formula	space group	system	functional	remark	result
LaAlTeO6	P312	O vacancy, in the growth that favours it most	ML-r²SCAN with HSE06 band edges	further charges may be stable	formation energy with Fermi level in mid gap 1.90 eV
monoclinic Ba2TiO4 (barium orthotitanate)	#14	point defect Tb_Ba, in the growth that favours it most	ML-r²SCAN with HSE06 band edges	further charges may be stable	formation energy with Fermi level in mid gap -0.62 eV
triclinic BaBi2Sb2P2O14	#2	point defect Ba_Bi	an ML model of the study of a defect (r²SCAN, against HSE06's band edges)	further charges may be stable	defect's formation energy in mid-gap, under the growth that favours it 0.36 eV
Ca2SnON2	P-3m1	Ag on Sn's site	an ML model of the study of a defect (r²SCAN+rVV10, against HSE06's band edges)	further charges may be stable	defect's formation energy in mid-gap, under the growth that favours it 3.55 eV
trigonal Sr3Mg2Cu2As4	#164	point defect La_Sr, in the growth that favours it most	ML-r²SCAN with HSE06 band edges	further charges may be stable	formation energy with Fermi level in mid gap 0.75 eV
MoN2	P-6m2	Si on N's site	an ML model of the study of a defect (r²SCAN, against HSE06's band edges)	further charges may be stable	defect's formation energy in mid-gap, under the growth that favours it 5.42 eV
ZnS	P3m1	Ag on Zn's site, in the growth that favours it most	ML-r²SCAN with HSE06 band edges	further charges may be stable	formation energy with Fermi level in mid gap 0.15 eV
monoclinic Ag2HgSnTe3S	#8	point defect F_Te, in the growth that favours it most	ML-r²SCAN+rVV10 with HSE06 band edges	further charges may be stable	formation energy with Fermi level in mid gap 1.17 eV
rhombohedral Y6TeO12	#148	point defect Te_Y, in the growth that favours it most	ML-r²SCAN with HSE06 band edges	further charges may be stable	formation energy with Fermi level in mid gap 0.45 eV
zinc-blende boron nitride	-	point defect V_N, in the growth that favours it most	ML-r²SCAN with HSE06 band edges	further charges may be stable	formation energy with Fermi level in mid gap 4.14 eV
hexagonal YF3 (yttrium fluoride)	#176	point defect O_F, in the growth that favours it most	ML-r²SCAN with HSE06 band edges	further charges may be stable	formation energy with Fermi level in mid gap 0.75 eV
orthorhombic SnYCuTe3	#63	point defect V_Cu, in the growth that favours it most	ML-r²SCAN+rVV10 with HSE06 band edges	further charges may be stable	formation energy with Fermi level in mid gap -0.12 eV
orthorhombic LiCl·H2O	#63	point defect N_O, in the growth that favours it most	ML-r²SCAN with HSE06 band edges	further charges may be stable	formation energy with Fermi level in mid gap 3.46 eV
monoclinic K3Li2IO6	#12	point defect C_O, in the growth that favours it most	ML-r²SCAN with HSE06 band edges	further charges may be stable	formation energy with Fermi level in mid gap 6.87 eV
Ca5Ga2As6	Pbam	Se on As's site, in the growth that favours it most	ML-r²SCAN with HSE06 band edges	further charges may be stable	formation energy with Fermi level in mid gap 0.96 eV
Ba4Pt2HfSnO12	R-3m	K on Ba's site	an ML model of the study of a defect (r²SCAN+rVV10, against HSE06's band edges, with one trapped carrier's self-interaction removed)	further charges may be stable	defect's formation energy in mid-gap, under the growth that favours it -0.53 eV